Q: What does ML-r²SCAN+rVV10 give for Pm-3m Ti₃AlC(100) covered by P4₂/mnm ZnSb₂O₆(100), coincidence cell 3 (remark: this method failed a lab check)?
A: The work of separation (WoS) is 4.2 J/m².

Task: estimate the ML-r²SCAN+rVV10 result for Fm-3m LuN(100) covered by Fd-3m ZrMo₂(111) (remark: this method failed a lab check).
Answer: work of separation (WoS) 2.6 J/m²

Task: estimate the ML-r²SCAN+rVV10 result for Pnma Cd2GeAs4(001) on Im-3m W(100) (remark: this method failed a lab check).
Answer: work of separation (WoS) 3.2 J/m²

Task: estimate the ML-r²SCAN+rVV10 result for F-43m ZnTe(110) on Immm Na2PtO2(001), fit 2 (remark: this method failed a lab check).
Answer: work of separation (WoS) 0.3 J/m²

Q: What does ML-r²SCAN+rVV10 give for Cmcm CaSO₄(001) covered by Fm-3m HfO₂(111), coincidence cell 3 (remark: this method failed a lab check)?
A: The work of separation (WoS) is 0.7 J/m².

Task: estimate the ML-r²SCAN+rVV10 result for Fd-3m ZnCr₂O₄(110) covered by Fm-3m PrH₂(110) (remark: this method failed a lab check).
Answer: work of separation (WoS) 2.2 J/m²

Task: estimate the ML-r²SCAN+rVV10 result for P4₂/mnm ZnSb₂O₆(100) covered by P6₃/mmc Ti₃SiC₂(0001) (remark: this method failed a lab check).
Answer: work of separation (WoS) 5.7 J/m²

Q: What does ML-r²SCAN+rVV10 give for I4/mmm MoSi₂(110) covered by P4/nmm ZrSiSe(001), coincidence cell 2 (remark: this method failed a lab check)?
A: The work of separation (WoS) is 0.9 J/m².

Task: estimate the ML-r²SCAN+rVV10 result for P6₃mc PbI₂(0001) covered by Fm-3m Au(100) (remark: this method failed a lab check).
Answer: work of separation (WoS) 0.4 J/m²

Q: What does ML-r²SCAN+rVV10 give for Cmc2₁ HfGeTe₄(010) covered by Fm-3m SrF₂(111) (remark: this method failed a lab check)?
A: The work of separation (WoS) is 0.2 J/m².

Q: What does ML-r²SCAN+rVV10 give for P-3m1 BaMg₂P₂(0001) covered by P-43m Cu₃TaSe₄(110), coincidence cell 2 (remark: this method failed a lab check)?
A: The work of separation (WoS) is 0.9 J/m².

Task: estimate the ML-r²SCAN+rVV10 result for P-31m Ta₂N(11-2-1) covered by P6₃/mmc Pr(0001) (remark: this method failed a lab check).
Answer: work of separation (WoS) 2.9 J/m²

Q: What does ML-r²SCAN+rVV10 give for F-43m GaSb(100) on Fd-3m ZnCr2O4(100) (remark: this method failed a lab check)?
A: The work of separation (WoS) is 1.7 J/m².

Task: estimate the ML-r²SCAN+rVV10 result for R-3 ZnTiO3(0001) on Fm-3m PbS(100) (remark: this method failed a lab check).
Answer: work of separation (WoS) 0.8 J/m²

Q: What does ML-r²SCAN+rVV10 give for Cm ScAl₃N₄(010) [wurtzite (11-20)] covered by I4/mcm Fe₂B(001) (remark: this method failed a lab check)?
A: The work of separation (WoS) is 2.5 J/m².

Task: estimate the ML-r²SCAN+rVV10 result for I4/mmm XeF₂(110) covered by P4₂/mnm SnO₂(101) (remark: this method failed a lab check).
Answer: work of separation (WoS) 0.7 J/m²